Estimates for ideal, clean interfaces

We ran estimated r²SCAN+rVV10 on a vanadium dihydride (111) (Fm-3m)/PdCu<sub>3</sub> (110) (Pm-3m) stack and found that its work of separation is 2.57 J/m².
When a platinum manganese (101) (P4/mmm)/molybdenum phosphide (0001) (P-6m2) stack is calculated with estimated r²SCAN+rVV10, the work of separation is 4.25 J/m².
We ran estimated r²SCAN+rVV10 on Ag(001) on Li2O(111) (antifluorite structure) (remark: this method failed a lab check: a work of adhesion's change between two substrates) and found that its work of separation is 0.67 J/m².
We ran estimated r²SCAN+rVV10 on a dysprosium (10-10) (P6<sub>3</sub>/mmc)/chromium aluminum carbide (0001) (P6<sub>3</sub>/mmc) stack and found that its work of separation is 3.37 J/m².
We ran estimated r²SCAN+rVV10 on Hf(0001) on MgTiO3(10−14) (ilmenite structure) (remark: this method failed a lab check: a work of adhesion's change between two substrates) and found that its work of separation is 2.16 J/m².
We ran estimated r²SCAN+rVV10 on Ag(111) on MgB-ended MgB2(10−14) (aluminium diboride structure) (remark: this method has passed no lab check, and failed one on pairs that react) and found that its work of separation is 1.95 J/m².
When a gallium(III) selenide (010) (Cc)/copper gallium sulfide (101) (I-42d) stack is calculated with estimated r²SCAN+rVV10, the work of separation is 0.45 J/m².
We ran estimated r²SCAN+rVV10 on a SrMg<sub>2</sub>Bi<sub>2</sub> (10-11) (P-3m1)/manganese(II) fluoride (101) (P4<sub>2</sub>/mnm) stack and found that its work of separation is 0.8 J/m².
We ran estimated r²SCAN+rVV10 on R-3c Zr3O(10-11) on Pm-3m BaMoO3(100) and found that its work of separation is 3.06 J/m².
We ran estimated r²SCAN+rVV10 on an yttrium disilicate (110) (C2/m)/silver oxide (110) (Pn-3m) stack and found that its work of separation is 1.31 J/m².
We ran estimated r²SCAN+rVV10 on a Ni<sub>3</sub>Sn<sub>4</sub> (100) (C2/m)/Ba<sub>4</sub>Sb<sub>2</sub>O (001) (I4/mmm) stack (remark: this method failed a lab check: work of separation) and found that its work of separation is 1.53 J/m².
We ran estimated r²SCAN+rVV10 on a niobium arsenide (001) (I4<sub>1</sub>md)/cadmium selenide (110) (F-43m) stack (remark: this method failed a lab check: work of separation) and found that its work of separation is 2.11 J/m².
We ran estimated r²SCAN+rVV10 on a zirconium ditelluride (0001) (P-3m1)/rubidium hexachloroplatinate (111) (Fm-3m) stack (remark: this method failed a lab check: work of separation) and found that its work of separation is 0.24 J/m².
When a titanium trialuminide (001) (I4/mmm)/barium zirconate (100) (Pm-3m) stack is calculated with estimated r²SCAN+rVV10 (remark: this method failed a lab check: work of separation), the work of separation is 1.53 J/m².
When an yttrium disilicide (10-11) (P6/mmm)/NaInSe<sub>2</sub> (01-12) (R-3m) stack is calculated with estimated r²SCAN+rVV10 (remark: this method failed a lab check: work of separation), the work of separation is 0.63 J/m².
When a PtSn<sub>2</sub> (111) (Fm-3m)/scandium diboride (10-11) (P6/mmm) stack is calculated with estimated r²SCAN+rVV10, the work of separation is 1.7 J/m².